intermetallic ScMgAuGa (space group F-43m, cubic); ML-DFT-r2SCAN; shear modulus: 33 GPa
Ti$_2$CrSi$_3$SnPd (space group C2/c, monoclinic); ML-DFT (LDA); shear modulus: 84 GPa
Ca$_{14}$CuCdO$_{16}$ (calcium copper cadmium oxide) (space group Pmmm, orthorhombic); ML-r²SCAN+U; shear modulus: 78 GPa
Yb$_4$PN$_3$ (space group Pbam, orthorhombic); ML-r²SCAN+rVV10; shear modulus: 68 GPa